GaSb/MgS on InAs0.5625P0.4375(001) / ML-HSE06 + spin-orbit coupling (remark: this method failed a lab check) / band offset CBM(MgS) − CBM(GaSb) 0.3 eV
CdS/Cd0.1875Zn0.8125Te heterojunction, coherently strained to (110)-oriented InP / ML-HSE06 + spin-orbit coupling (remark: this method failed a lab check) / band offset CBM(Zn0.8125Cd0.1875Te) − CBM(CdS) 1.2 eV
CdS0.5625Te0.4375/InAs on InP(110) / ML-HSE06 + spin-orbit coupling (remark: this method failed a lab check) / band offset CBM(InAs) − CBM(CdS0.5625Te0.4375) -0.4 eV
GaSb0.5625As0.4375/Al0.375In0.625Sb heterojunction, coherently strained to (001)-oriented In0.75Al0.25As / ML-HSE06 + spin-orbit coupling (remark: this method failed a lab check) / band offset CBM(In0.625Al0.375Sb) − CBM(GaAs0.4375Sb0.5625) 0.5 eV
In0.3125Ga0.6875As0.4375Sb0.5625/In0.1875Al0.1875Ga0.625As0.125Sb0.875 heterojunction, coherently strained to (001)-oriented GaAs0.5Sb0.5 / ML-HSE06 + spin-orbit coupling (remark: this method failed a lab check) / band offset CBM(In0.1875Al0.1875Ga0.625As0.125Sb0.875) − CBM(In0.3125Ga0.6875As0.4375Sb0.5625) 0.4 eV
Al0.0625Ga0.9375As0.8125P0.1875/GaAs on In0.1875Ga0.8125As(001) / ML-HSE06 + spin-orbit coupling (remark: this method failed a lab check) / band offset CBM(GaAs) − CBM(Al0.0625Ga0.9375As0.8125P0.1875) -0.1 eV
Zn0.375Hg0.625Te/CdTe0.5Se0.5 heterojunction, coherently strained to (001)-oriented CdTe / ML-HSE06 + spin-orbit coupling (remark: this method failed a lab check) / band offset CBM(CdSe0.5Te0.5) − CBM(Hg0.625Zn0.375Te) 0.3 eV
Cd0.9375Mg0.0625S0.1875Se0.6875Te0.125/Ga0.75In0.25As heterojunction, coherently strained to (001)-oriented GaSb / ML-HSE06 + spin-orbit coupling (remark: this method failed a lab check) / band offset CBM(In0.25Ga0.75As) − CBM(Cd0.9375Mg0.0625S0.1875Se0.6875Te0.125) -0.3 eV
GaAs/Al0.25Ga0.75As0.5625Sb0.4375 heterojunction, coherently strained to (110)-oriented Ge / ML-HSE06 + spin-orbit coupling (remark: this method failed a lab check) / band offset CBM(Al0.25Ga0.75As0.5625Sb0.4375) − CBM(GaAs) 0.1 eV
Zn0.4375Cd0.5625Se/InP0.4375Sb0.5625 on InP(110) / ML-HSE06 + spin-orbit coupling (remark: this method failed a lab check) / band offset CBM(InP0.4375Sb0.5625) − CBM(Zn0.4375Cd0.5625Se) 0.1 eV
GaP0.6875As0.3125/Ga0.8125Al0.1875As heterojunction, coherently strained to (001)-oriented GaP / ML-HSE06 + spin-orbit coupling (remark: this method failed a lab check) / band offset CBM(Al0.1875Ga0.8125As) − CBM(GaAs0.3125P0.6875) -0.1 eV
Ga0.1875In0.8125As/Al0.375In0.625P heterojunction, coherently strained to (001)-oriented In0.5Al0.5As0.375P0.625 / ML-HSE06 + spin-orbit coupling (remark: this method failed a lab check) / band offset CBM(In0.625Al0.375P) − CBM(In0.8125Ga0.1875As) 0.9 eV